W2ReSi (space group Amm2)
functional: ML-DFT-r2SCAN
bulk modulus B: 310 GPa

MgTi(BiO3)2 (space group R-3)
functional: ML-r2SCAN+U
bulk modulus B: 127 GPa